The H interstitial in ReO3-type ScF3 was studied in ML-DD-RSH-CAM (remark: further charges may be stable), where its (0/+) charge transition level above the VBM equals 8.72 eV. Within ML-DFT-r2SCAN, LaOs2GeSi in I4mm, no. 107 is found to have a predicted energy gap of 0.00 eV. Within ML-DFT-r2SCAN, BaCuAs2O7 in P-1 is found to have a modulus of rigidity of 29.5 GPa. The (100) face of Ca3MoO6 in P2_1/c, no. 14 (from the bulk band edges) was studied in ML-DFT-r2SCAN, where its ionization energy equals 6.43 eV. the P4mm PbTiO3(100)/I4/mmm Pr2O2Te(101) interface was studied in ML-r2SCAN+rVV10 with HSE06 band edges (remark: 4f levels left out), where its valence band discontinuity ΔEv (positive if higher in PbTiO3) equals -1.54 eV. amorphous Hf40Si32Zr15Ta13 oxide was studied in ML-r2SCAN with HSE06's shift (remark: a learned potential made the glass; this method failed a lab check), where its predicted Tauc band gap equals 5.25 eV. AuIn2GaO5 in P6_3/mmc, no. 194 was studied in ML-DFT-r2SCAN, where its ion-clamped dielectric constant (r²SCAN) equals 5.00. ScIr2Mg7 in I4/mmm, no. 139 was studied in ML-DFT-r2SCAN, where its modulus of rigidity equals 34.5 GPa. Within ML-r2SCAN+rVV10 with HSE06 band edges, the P2_1/m MoTe2(001)/Fm-3m PbSe(100) interface (remark: this method failed a lab check) is found to have a Schottky barrier Φn of 0.36 eV. Within ML-DFT-r2SCAN, AgCdSBr in Pmma, no. 51 is found to have an ion-clamped dielectric constant (r²SCAN) of 4.83. chi-phase Zr5Re24 was studied in ML-DFT-r2SCAN, where its modulus of rigidity equals 88 GPa. OsBr2Cl2 in P6_322, no. 182 was studied in ML-rev-vdW-DF2, where its predicted energy gap equals 0.26 eV. The (010) face of Hf2CuSi4 in Cmcm, no. 63 was studied in ML-DFT-r2SCAN, where its surface formation energy equals 1.81 J m-2. TiV2Ni6 in Immm was studied in ML-DFT-r2SCAN, where its αV/3 at 300 K equals 9.8 ppm/K. the Immm RbO(011)/Fd-3m Ge(111) interface was studied in ML-r2SCAN+rVV10 with HSE06 band edges, where its valence band discontinuity ΔEv (positive if higher in RbO) equals -0.93 eV. Within ML-DFT-r2SCAN, Sr2CaIrO6 in Fm-3m is found to have an enthalpy of formation of -2.31 eV atom⁻¹. Within ML-DFT-r2SCAN, Y3Pt2AuZn3 in P-62m is found to have a predicted energy gap of 0.00 eV. the P2_1/m MoTe2(001)/P-43m Cu3NbSe4(100) interface was studied in ML-r2SCAN+rVV10 with HSE06 band edges (remark: this method failed a lab check), where its Schottky barrier Φn equals 1.51 eV. Ag(111) on Ta2B(101) (CuAl2 structure) was studied in ML-r2SCAN+rVV10 (remark: this method failed a lab check), where its ideal work of separation (W_sep) equals 2.86 J m-2. Within ML-DFT-r2SCAN, a dilute Ga solute in Au in Fm-3m is found to have a dissolution energy from the elemental solute of -0.22 eV. Within ML-r2SCAN+rVV10, the (100) face of K2ZnP in Cmcm, no. 63 is found to have an ionization energy of 1.69 eV. Zr2Se in P6_3/mmc, no. 194 was studied in ML-r2SCAN, quasi-harmonic to first order, where its direction-averaged linear expansion coefficient αL(300 K) computed with the r2SCAN functional equals 7.8 ppm/K. Cu63Sb in Fm-3m was studied in ML-DFT-r2SCAN, where its resistivity ρ at 300 K equals 3.81 μΩ-cm. Am2NbTe2 in I4/mmm, no. 139 was studied in ML-DFT-r2SCAN, where its resistivity ρ at 300 K equals 68 μΩ-cm. non-crystalline Ti-Si-Ta-O (cation ratio Ti:Si:Ta = 83:12:5) was studied in ML-r2SCAN+rVV10 (remark: a learned potential made the glass), where its modulus of elasticity in tension equals 111 GPa. Na2CaPa2Sn2I16 in P-1 was studied in ML-r2SCAN+rVV10, where its hole eff. mass equals 17.9 m0. Substitutional S on the F site in Tl2AgF8 in C2/m, no. 12 (under the most favorable growth conditions for the defect) was studied in ML-r2SCAN with HSE06 band edges (remark: further charges may be stable), where its defect formation energy with EF halfway between the VBM and CBM equals 5.04 eV. Within ML-DFT-HSE06, ordered YGa1.5Al1.5In4O12 in P1, no. 1 is found to have a predicted energy gap of 3.53 eV. Within ML-DFT-r2SCAN, the (110) surface of Sc12Co6Se in Im-3 is found to have a work function Φ of 3.48 eV. The (010) face of Sr2NiAl3 in Immm, no. 71 was studied in ML-r2SCAN+rVV10, where its surface formation energy equals 0.79 J m-2. TmScO3 in P63cm was studied in ML-DFT-r2SCAN, where its directionally averaged lattice thermal conductivity κl at 300 K for a monoisotopic composition (Peierls–Boltzmann equation, r2SCAN) equals 11.0 W/m-K. ScSiO2N in C2/m, no. 12 was studied in ML-DFT (LDA), where its εs equals 12.9.